Machine-learning estimates, not calculations

surrogate HSE06 hybrid DFT predicts that Mg on C's site next to Zn on Si's site in 4H-SiC (space group P63mc) has a binding energy E_b (Mg_C^0 + Zn_Si^- → (Mg_C–Zn_Si)^-, positive means attraction) of 2.23 eV.
ML-predicted HSE06 hybrid DFT gives the Cl_i-Fe_Al complex in alpha-aluminum oxide (space group R-3c) a binding energy E_b (Fe_Al^+ + Cl_i^+ → (Fe_Al–Cl_i)^2+, positive means attraction) of 0.17 eV.
estimated HSE06 hybrid DFT gives the Na_i-Li_i complex in diamond cubic silicon (space group Fd-3m) a binding energy E_b (neutral defects, positive means attraction) of 0 eV.
surrogate HSE06 hybrid DFT predicts that the Sn_Hf-B_Hf complex in monoclinic hafnia has a binding energy E_b (B_Hf^- + Sn_Hf^0 → (B_Hf–Sn_Hf)^-, positive means attraction) of 0.27 eV.